- Hg2Cd2ZnTe5 (C2): ML-HSE predicted E_gap 0.98 eV
- Y4Pt3Ga (Pmm2): ML-r²SCAN K0 97 GPa